Crystal & Space group & System & Method & Remark & Result \\
\hline
LaPd3Zn9 & C2/m & - & ML-DFT (r2SCAN) & - & shear modulus 35.9 GPa \\
Ag2CaGeSe4 & I-4 & - & ML-DFT (r2SCAN) & - & formation energy -0.68 eV/atom \\
Ba9Hg2Te9 & I4/mmm & neutral Te vacancy defect, in the tellurium-rich limit & ML-r2SCAN+rVV10 & - & formation energy 3.41 eV \\
sodium dimolybdate & C2/m & - & ML-DFT (r2SCAN) & without LO-TO splitting & highest zone-center phonon 986 cm-1 \\
RhLaS & P213 & - & ML-DFT (r2SCAN) & - & electronic permittivity by r2SCAN 15.8 \\
Ge2N2S & P-3m1 & - & ML-DFT (r2SCAN) & without LO-TO splitting & highest zone-center phonon 815 cm-1 \\
crystalline V3ZrC4 on amorphous HfSiO4 & - & - & ML-DFT (r2SCAN) & a learned potential made the glass & unrelaxed work of separation 1.01 J/m² \\
O in Pt at 400 K & - & - & ML-DFT (r2SCAN) & - & free energy of segregation to grain boundaries -0.59 eV \\